Throughout this document, values are a machine-learned model's estimates of what the named functional would produce, not calculations or measurements. Some random noise has been added.

For a system consisting of the gold(111)/B-terminated titanium diboride (0001) boundary decorated with an amount of N equivalent to 1/4 ML (remark: not checked against measurements), the ML-estimated DFT (r2SCAN) impurity-modified work of separation is about 0.47 J/m2.
The table lists the ML-estimated r2SCAN+rVV10 separation energy per unit area (after relaxation, impurity kept on the side that minimizes the energy) for the tantalum(110)-on-titanium monoboride (101) interface carrying a sheet density of 2.9e14 Ti atoms per cm² (remark: this method has passed no lab check, and failed one on pairs that react) as 4.57 J/m2.
For B-terminated zirconium diboride (0001) coated with lead(111), with 2.6 S atoms per square nanometre at the boundary (remark: not checked against measurements), we find the ML-estimated DFT (r2SCAN) work of separation to be about 1.1 J/m2.
What does ML-estimated DFT (r2SCAN) give for the relaxed work of adhesion of a layer of chromium(110) on a substrate of titanium nitride (110) with C at 0.58 monolayer coverage sandwiched between them (remark: not checked against measurements)? 3.0 J/m2.
Entry for the aluminum(111)/MgB-terminated magnesium diboride (101̄4) interface with O at 5.8 atoms per nm² (remark: not checked against measurements): ML-estimated DFT (r2SCAN) interfacial work of separation (both surfaces relaxed, impurity retained by the one that binds it more strongly) = 1.8 J/m2.
For aluminum(111) on hafnium disilicide (101) with 1.1e15 C atoms per square centimetre between them (remark: not checked against measurements), the separation energy per unit area (after relaxation, impurity kept on the side that minimizes the energy) at the ML-estimated DFT (r2SCAN) level of theory is about 1.3 J/m2.
ML-estimated r2SCAN+rVV10 predicts the relaxed separation work (lower of the values for leaving the impurity on the film or on the substrate) for a layer of palladium(001) on a substrate of molybdenum dioxide (100) with Al impurities at 8.5e14 cm⁻² sandwiched between them (remark: this method has passed no lab check, and failed one on pairs that react) to be 2.3 J/m2.
The ML-estimated DFT (r2SCAN) number for the impurity-modified work of separation of W-terminated tungsten carbide (0001) covered first with Cl impurities at 5.9e14 cm⁻² and then with silver(111) (remark: not checked against measurements) is about 0.0 J/m2.
